Neural-network predictions for known or invented materials (not calculations).

[ML-r2SCAN+rVV10] Ru2Si (001)/AlN (10-10) junction (remark: this method failed a lab check): work of separation per unit area = 2.5 J/m²
[ML-r2SCAN+rVV10] Na3OCl (100)/Si (110) junction (remark: this method failed a lab check): work of separation per unit area = 1.8 J/m²
[ML-r2SCAN+rVV10] YSb (100)/BiAlO3 (11-20) junction (remark: this method failed a lab check): work of separation per unit area = 1.5 J/m²
[ML-r2SCAN+rVV10] Pm-3m RuAl(111) on P63/mmc Mo2GaC(0001) (remark: this method failed a lab check): work of separation per unit area = 5.3 J/m²